Ag3PdF7 (space group Cm) by ML-r2SCAN, quasi-harmonic to first order => αV/3 at 300 K (r2SCAN) 18 10⁻⁶/K
Co2Eu2Mo2O15S2 (space group Pc, No. 7) by ML-r2SCAN+U => mean linear CTE at 300 K 10 10⁻⁶/K
BC3CrHf2Y5 (space group Immm, No. 71) by ML-r2SCAN, quasi-harmonic to first order => αV/3 at 300 K (r2SCAN) 7 10⁻⁶/K
Zr5Ta3C8 (space group R-3m) by ML-r2SCAN, quasi-harmonic to first order => αV/3 at 300 K (r2SCAN) 6 10⁻⁶/K
MoP2 (space group I4/mmm, No. 139) by ML-r2SCAN, quasi-harmonic to first order => αV/3 at 300 K (r2SCAN) 7 10⁻⁶/K
AlCoPd2 (space group P63/mmc, No. 194) by ML-r2SCAN, quasi-harmonic to first order => αV/3 at 300 K (r2SCAN) 12 10⁻⁶/K
Al2SbSc3 (space group P4/mmm, No. 123) by ML-r2SCAN, quasi-harmonic to first order => αV/3 at 300 K (r2SCAN) 13 10⁻⁶/K
YSbO4 (space group Cc) by ML-r2SCAN, quasi-harmonic to first order => αV/3 at 300 K (r2SCAN) 6 10⁻⁶/K
ZrCoAl (space group Pnma) by ML-r2SCAN, quasi-harmonic to first order => αV/3 at 300 K (r2SCAN) 9 10⁻⁶/K
Rb2AlBO4 (space group F-43m) by ML-r²SCAN => mean linear CTE at 300 K 11 10⁻⁶/K
LaO6RuSrZn (space group Pc, No. 7) by ML-r²SCAN => mean linear CTE at 300 K 9 10⁻⁶/K
P3Te4V8Y15 (space group I4/mmm, No. 139) by ML-r2SCAN+rVV10 => mean linear CTE at 300 K 11 10⁻⁶/K
pyrite-type CoTe2 by ML-r2SCAN, quasi-harmonic to first order => αV/3 at 300 K (r2SCAN) 13 10⁻⁶/K
Ac2IrMnO8 (space group P-1, No. 2) by ML-r2SCAN+U => mean linear CTE at 300 K 6 10⁻⁶/K
Cu2YZr (space group P4mm, No. 99) by ML-r2SCAN, quasi-harmonic to first order => αV/3 at 300 K (r2SCAN) 11 10⁻⁶/K
Ca3O4Sr (space group Fm-3m, No. 225) by ML-r2SCAN, quasi-harmonic to first order => αV/3 at 300 K (r2SCAN) 12 10⁻⁶/K
NSc3Tl (space group Pm-3m, No. 221) by ML-r2SCAN, quasi-harmonic to first order => αV/3 at 300 K (r2SCAN) 9 10⁻⁶/K
LiMo2O8Y (space group I-4, No. 82) by ML-r2SCAN, quasi-harmonic to first order => αV/3 at 300 K (r2SCAN) 13 10⁻⁶/K
BeS (space group F-43m, No. 216) by ML-r²SCAN => mean linear CTE at 300 K 7 10⁻⁶/K
Ba4Cd7Ge8As18 (space group P-1) by ML-r²SCAN => mean linear CTE at 300 K 10 10⁻⁶/K
Cr9Ge2Mo3Zn6 (space group Cm, No. 8) by ML-r²SCAN => mean linear CTE at 300 K 13 10⁻⁶/K
InNi2Zr (space group Fm-3m, No. 225) by ML-r²SCAN => mean linear CTE at 300 K 12 10⁻⁶/K
Ge2In (space group Pbca, No. 61) by ML-r2SCAN, quasi-harmonic to first order => αV/3 at 300 K (r2SCAN) 11 10⁻⁶/K
Cu20P13Y6 (space group P-6, No. 174) by ML-r2SCAN, quasi-harmonic to first order => αV/3 at 300 K (r2SCAN) 15 10⁻⁶/K